1. Re$_2$ScNiC (R3): ML-DFT (r2SCAN) A$_U$ 0.3